These calculated values have been blurred a little, so none is exact.

For the 2D heterostructure CdCl2/In2Se3-oct, approximate r2SCAN+rVV10 with HSE06 band edges gives the conduction band lineup (CdCl2 measured from In2Se3-oct) as about 1.57 eV.
Note on diffusion of the Mo_Ni-V_Ni complex in fcc Ni: Ea for diffusion with approximate r²SCAN is 2.9 eV.
Within approximate r2SCAN (VASP, relaxed, k points: 4), the segregation energy relative to the bulk for the As-doped a-Ti0.33(Si,Ge)0.67/Si0.5Ge0.5 interface (sample 4, dopant on Si site 3 in layer 1, coordination 2 Ti + 2 Ge + 2 Si) comes to about -0.8 eV.
In the case of largely disordered Be3Sc/ZrO2, with 7 O/nm² at the interface (remark: a learned potential made the glass), the unrelaxed W_sep from approximate r²SCAN is about 3.58 J m⁻².
Entry for the 2D heterostructure CdCl2/WSSe: approximate r2SCAN+rVV10 with HSE06 band edges conduction band lineup (CdCl2 measured from WSSe) = -0.2 eV.
Our approximate HSE estimate of the association energy for neutral defects (positive means attraction) for a complex of a La atom occupying a Hf lattice site and a La atom occupying a Hf lattice site (La_Hf–La_Hf) in HfO2 (#29) is 0.38 eV.
The approximate HSE data give the highest transition state energy for dopant hopping for diffusion of the N_O-V_O complex in bixbyite In2O3 (+1 charge state) as 1.42 eV.
In approximate r2SCAN+rVV10 with HSE06 band edges, the valence band lineup (BiNbO4 measured from Si3Ge) associated with BiNbO4(010) grown on Si3Ge(112) [diamond structure (110)] is about -3.28 eV.
The approximate HSE result for the acceptor ionization energy (0/−) of a complex of a substitutional As impurity and a substitutional S impurity (As_C–S_C) in C (#227) (remark: As_C–S_C(0) has rearranged away from the named sites; the host may rearrange around As_C–S_C(0); As_C–S_C(-1) has rearranged away from the named sites; the host may rearrange around As_C–S_C(-1)) is 3.36 eV.
The bulk-to-interface segregation energy ΔE_seg (InP bulk reference) that approximate HSE assigns to the Zn-on-Al or Zn-on-In substitutional defect at the interface of In0.5Al0.5As on (001) InP (1.43×10¹⁴ cm⁻²) is about -0.19 eV.
What does approximate r2SCAN with HSE06 band edges give for the barrier height ΦBn of Dy on ZnTe(001) (remark: this method failed a lab check: a barrier's change between two contacts on one III–V crystal; this method failed a lab check: a barrier's change between two nitrides or other such compounds on Si or Ge; 4f levels left out)? 0.8 eV.
